Estimates, from a fitted model

For each compound: ML-estimated total thermal conductivity [W/m·K]; ML-estimated Debye temperature θ_D [kelvins]; ML-estimated modulus of compression [gigapascals]; ML-estimated modulus of elasticity [GPa]
Tm6Ge6WO24 is 3.2 448 170 180
Y0.2In1.8O3 is 4.6 428 176 170
Fe1.84Mg0.16SiO4 is 2.9 530 145 140
copper(I) fluoride is 2.3 233 62 37
P4/nbm La1.98Ce0.02CuGe12 is 10 300 75 100
Sc0.57Yb1.43Si2O7 is 3.9 528 157 200
SrCu2(GaO3)2 is 3.4 372 87 110
K3CoC2BrO6 is 1.5 307 37.8 44